Surrogate-model predictions

1. L12 ThRh3 (110)/fcc palladium (110) stack: ML-r2SCAN+rVV10 work of separation per unit area 4.12 J/m^2
2. Pnma LaRhO3(100) on Fd-3m ZnAl2O4(110): ML-r2SCAN+rVV10 work of separation per unit area 3.26 J/m^2
3. monoclinic bismuth vanadate (010)/X1-La2SiO5 (100) stack: ML-r2SCAN+rVV10 work of separation per unit area 1.11 J/m^2
4. half-Heusler lithium zinc phosphide (110)/fluorite calcium fluoride (110) stack: ML-r2SCAN+rVV10 work of separation per unit area 1.21 J/m^2
5. orthorhombic vanadium monoboride (010)/tetragonal dititanium nitride (110) stack: ML-r2SCAN+rVV10 work of separation per unit area 5.24 J/m^2
6. hexagonal samarium (0001)/tetragonal niobium arsenide (101) stack: ML-r2SCAN+rVV10 work of separation per unit area 3.21 J/m^2
7. B2 TiRe (100)/antiperovskite Ti3AlN (110) stack: ML-r2SCAN+rVV10 work of separation per unit area 5.81 J/m^2
8. rhenium (0001) on Si-terminated caesium chloride-structured ruthenium monosilicide (111): ML-r2SCAN+rVV10 (remark: this method has passed no lab check, and failed one on pairs that react) interface separation energy 4.29 J/m^2
9. orthorhombic cobalt monoboride (001)/α-Ti3SiC2 (0001) stack: ML-r2SCAN+rVV10 work of separation per unit area 5.95 J/m^2
10. tetragonal Nb5Se4 (110)/tetragonal Ag2BaGeS4 (001) stack: ML-r2SCAN+rVV10 (remark: this method failed a lab check: work of separation) work of separation per unit area 0.64 J/m^2
11. tetragonal pentamolybdenum trisilicide (100)/tetragonal platinum(II) sulfide (001) stack: ML-r2SCAN+rVV10 (remark: this method failed a lab check: work of separation) work of separation per unit area 2.81 J/m^2
12. grossite calcium dialuminate (100)/cubic strontium manganite (111) stack: ML-r2SCAN+rVV10 work of separation per unit area 1.86 J/m^2
13. hexagonal nickel arsenide (10-10)/D03 LaMg3 (100) stack: ML-r2SCAN+rVV10 work of separation per unit area 2.68 J/m^2
14. Pm-3m PrMg(100) on P63/mmc MoS2(0001): ML-r2SCAN+rVV10 (remark: this method failed a lab check: work of separation) work of separation per unit area 1.36 J/m^2
15. cubic LiZn (110)/cubic copper tantalum sulfide (110) stack: ML-r2SCAN+rVV10 (remark: this method failed a lab check: work of separation) work of separation per unit area 1.18 J/m^2
16. perovskite lanthanum lutetium oxide (100)/cubic aluminum arsenide (110) stack: ML-r2SCAN+rVV10 work of separation per unit area 2.02 J/m^2